compound  symmetry  system  functional  remark  result
Mn ferrite  Fd-3m, No. 227  oxygen vacancy hopping, ion charge: -2, path: the easiest  ML-r2SCAN on a learned potential's paths  -  migration barrier 0.99 eV
FeNaSe2  P3m1, No. 156  (10-13) surface  ML-r2SCAN+rVV10  -  surface energy 0.42 J/m2
YPdSi3  Cmmm  -  ML-r2SCAN  -  energy of formation -0.69 eV/atom
largely disordered Ca3Ir/HfO2 stack, with 2 interfacial O atoms per nm²  -  -  ML-r2SCAN  a learned potential made the glass; this method failed a lab check  effective work function 3.36 eV
Ga3Pt/HfO2 stack  -  -  ML-r2SCAN  a learned potential made the glass  unrelaxed work of separation 0.94 J/m²
UBiBaRbO7  Imma, No. 74  -  ML-HSE06  -  predicted band gap 2.69 eV
Ca2LaSnTe4  I4/mmm  -  ML-r2SCAN  -  bulk modulus 42.3 GPa
amorphous As42In38Se20  -  -  ML-r2SCAN+rVV10  a learned potential made the glass  density 5.87 g/cm³
VMnCsO4  Pnma, No. 62  -  ML-r2SCAN+U and HSE06  -  static permittivity 9.6
InScAs6Se6O6  Pmn21, No. 31  at T = 300 K  ML-r2SCAN+rVV10  -  isotopically pure lattice thermal conductivity 1.23 W/(m K)
Ga2Zn7SbAs10  P63/mmc, No. 194  (10-10) surface  ML-r2SCAN  -  work function 4.95 eV
Ba2In4Ge2Te9Se4  P-3  -  ML-r2SCAN+rVV10  -  shear modulus 12.2 GPa